Surrogate-model predictions for materials that may not exist (not calculations):

SrMoO4(001)/CuZn(110) interface
functional: ML-r2SCAN+rVV10 with HSE06 band edges
electron barrier: 0.94 eV

MgGa2O4(001)/Cu(001) interface
functional: ML-r2SCAN+rVV10 with HSE06 band edges
electron barrier: 1.44 eV

Fe(110) on LaPO4(010) (monazite structure)
functional: ML-r2SCAN+rVV10 with HSE06 band edges
electron barrier: 3.23 eV

Cd(0001) on Sn-ended CaSnO3(010) (orthorhombic perovskite structure)
functional: ML-r2SCAN+rVV10 with HSE06 band edges
electron barrier: 1.11 eV

CuAu(101) on SrO(001) (rock salt structure)
functional: ML-r2SCAN+rVV10 with HSE06 band edges
electron barrier: 2.77 eV

MgF2(101)/Y(0001) interface
functional: ML-r2SCAN+rVV10 with HSE06 band edges
electron barrier: 1.96 eV

diamond-structured C(111)/Zn(0001) interface
functional: ML-r2SCAN+rVV10 with HSE06 band edges
electron barrier: 3.74 eV

BeO(11−20)/AgMg(110) interface
functional: ML-r2SCAN+rVV10 with HSE06 band edges
electron barrier: 4.39 eV